Approximate values: calculated results with some random noise added.

Applied to a GaP1−xSbx (x = 0.4375)/Ge heterostructure, coherently strained to (110)-oriented Ge, approximate HSE06+SOC gives the VBO (first layer − the second layer) as -0.19 eV.
Density functional theory with approximate HSE06+SOC puts the VBO (first layer − the second layer) for an InxGa1−xAs (x = 0.5)/GaAs1−xSbx (x = 0.8125) heterostructure, coherently strained to (001)-oriented InP at about -0.6 eV.
In this work, the VBO (first layer − the second layer) for a Hg0.5625Cd0.3125Mg0.125Te/CdTe heterostructure, coherently strained to (001)-oriented CdTe at the approximate HSE06+SOC level is about 0.28 eV.
For an InP/InAs1−xPx (x = 0.875) heterostructure, coherently strained to (001)-oriented InP, we find the approximate HSE06+SOC VBO (first layer − the second layer) to be -0.20 eV.
Approximate HSE06+SOC puts the VBO (first layer − the second layer) for a GaN/InxAl1−xN (x = 0.1875) heterostructure, coherently strained to (0001)-oriented In0.1875Al0.8125N (remark: this method failed a lab check: barrier for holes) at 0.14 eV.
If approximate HSE06+SOC is used for a Ge/HgxZn1−xSe (x = 0.0625) heterostructure, coherently strained to (110)-oriented GaAs, the resulting VBO (first layer − the second layer) is about 1.68 eV.
Applied to a BiScO3/LaAlxSc1−xO3 (x = 0.25) heterostructure, coherently strained to (001)-oriented K0.5Na0.5TaO3, approximate dielectric-dependent hybrid+SOC gives the VBO (first layer − the second layer) as 0.94 eV.
The approximate HSE06+SOC prediction for the VBO (first layer − the second layer) of an AlP/AlxGa1−xP (x = 0.0625) heterostructure, coherently strained to (001)-oriented AlP is -0.44 eV.
As for an InAs0.1875P0.4375Sb0.375/AlAs0.1875P0.0625Sb0.75 heterostructure, coherently strained to (001)-oriented GaSb, the VBO (first layer − the second layer) with approximate HSE06+SOC comes out at 0.33 eV.
With the approximate HSE06+SOC functional, the VBO (first layer − the second layer) for a MgS/ZnSe heterostructure, coherently strained to (110)-oriented GaAs works out to -1.6 eV.
According to approximate HSE06+SOC, the VBO (first layer − the second layer) for an AlP1−xSbx (x = 0.875)/ZnxMg1−xTe (x = 0.875) heterostructure, coherently strained to (110)-oriented InAs equals about 0.60 eV.
For an InP1−xSbx (x = 0.3125)/InP1−xSbx (x = 0.1875) heterostructure, coherently strained to (110)-oriented In0.75Al0.25As, approximate HSE06+SOC gives the VBO (first layer − the second layer) as 0.1 eV.
For PbHfO3/Ba0.5Sr0.5HfO3 on Ba0.5Sr0.5HfO3(001), the approximate dielectric-dependent hybrid+SOC VBO (first layer − the second layer) is 1.25 eV.
Approximate HSE06+SOC | an AlAs1−xPx (x = 0.625)/AlAs1−xPx (x = 0.0625) heterostructure, coherently strained to (001)-oriented GaAs0.375P0.625 | VBO (first layer − the second layer) | -0.3 eV
Approximate HSE06+SOC puts the VBO (first layer − the second layer) for an AlAs1−xSbx (x = 0.875)/InAs heterostructure, coherently strained to (001)-oriented GaSb at 0.16 eV.
For the VBO (first layer − the second layer) of a Si1−xGex (x = 0.6875)/Si1−xGex (x = 0.84375) heterostructure, coherently strained to (001)-oriented Ge, approximate HSE06+SOC yields -0.21 eV.
This section concerns a LaScO3/LaInO3 heterostructure, coherently strained to (001)-oriented LaScO3, whose VBO (first layer − the second layer) in approximate dielectric-dependent hybrid+SOC is -0.14 eV.
For a CdS1−xTex (x = 0.8125)/CdTe heterostructure, coherently strained to (001)-oriented CdTe, the VBO (first layer − the second layer) at the approximate HSE06+SOC level of theory is about -0.04 eV.
